These calculated values have been blurred a little, so none is exact

We ran approximate HSE06 on Nb on Ti's site next to a vacancy of Ti in anatase TiO2 in I41/amd (remark: the host may rearrange around Nb_Ti–v_Ti(+2); the host may rearrange around Nb_Ti–v_Ti(+1)) and found that its trap level Et − Ev (2+/+) is 1.02 eV.